Rough figures, taken from calculations and perturbed at random

* monoclinic HfO2 [P21/c], Ba on Hf's site next to C on O's site: approximate HSE06 (remark: the host may rearrange around Ba_Hf–C_O(+4); Ba_Hf–C_O(+4) may not be converged) transition level below conduction band (+4/+2) 3.27 eV
* rutile TiO$_{2}$, nearest-neighbor $\mathrm{Nb_{Ti}}$–$\mathrm{Mg_{Ti}}$ pair: approximate HSE06 (remark: sensitive to the host's soft mode; the host may rearrange around Mg_Ti–Nb_Ti(+1)) transition level below conduction band (+1/-1) 2.24 eV
* 2H-WSe$_{2}$ [P6$_{3}$/mmc], nearest-neighbor $\mathrm{P_{Se}}$–$\mathrm{O_{Se}}$ pair: approximate HSE06 transition level below conduction band (0/-1) 1.34 eV
* 4H-SiC [P6$_{3}$mc], nearest-neighbor $\mathrm{Si_{C}}$–$\mathrm{Al_{Si}}$ pair: approximate HSE06 transition level below conduction band (+1/0) 2.3 eV